crystal & space group & system & functional & remark & result \\
\hline
Fe₈Ba₆S₁₅ & No. 146 & temperature: 300 & ML-DFT (r2SCAN) & - & r2SCAN-BTE orientationally averaged lattice thermal conductivity at room temperature in the isotopically pure limit 0.61 W m-1 K-1 \\
AgOs on an a-SiO₂ substrate & - & - & ML-DFT (r2SCAN) & a learned potential made the glass; this method failed a lab check & EWF 3.91 eV \\
Au₂MoTi & No. 71 & - & ML-DFT (r2SCAN) & - & heat of formation -0.18 eV per atom \\
β-AlGaO3/β-Ga2O3 on β-Al0.25In0.25Ga1.5O3(001) & - & - & an ML model of a dielectric-dependent hybrid + spin-orbit coupling & this method failed a lab check & VBO (β-AlGaO₃ relative to β-Ga₂O₃) -0.09 eV \\
CrMn2O6 & I-4m2 & - & ML-DFT (r2SCAN) & - & hole eff. mass 2.77 mₑ \\
BaTiO3/LaScO3 on AgTaO3(001) & - & - & an ML model of a dielectric-dependent hybrid + spin-orbit coupling & this method failed a lab check & CBO (LaScO₃ relative to BaTiO₃) 2.83 eV \\
MgSrSb₂(201) slab & No. 10 & - & ML-r2SCAN+rVV10 & - & E_surf 0.59 J/m2 \\
β-Al₂O₃/β-AlGaO₃ interface, strained to β-Al₀.₂₅Ga₁.₇₅O₃ (010) & - & - & an ML model of a dielectric-dependent hybrid + spin-orbit coupling & this method failed a lab check & VBO (β-Al₂O₃ relative to β-AlGaO₃) -0.12 eV \\
Hf2Zr2Pb2C3 & P-3m1 & (0001) surface & ML-DFT (r2SCAN) & - & E_surf 0.19 J/m2 \\
Re (0001) [P6₃/mmc]/Si₂CN₄ (100) [Aea2] stack & - & - & ML-r2SCAN+rVV10 with HSE06 band edges & this method failed a lab check & φBn 3.11 eV \\
Bi₂TlCa₂RbCl₁₂ & No. 8 & - & ML-hybrid DFT (HSE06) & - & electronic dielectric constant 3.15 \\
SrBaRb₃K₃O₁₆ & No. 8 & - & ML-DFT (r2SCAN) & - & estimated VBM–CBM gap 0.42 eV \\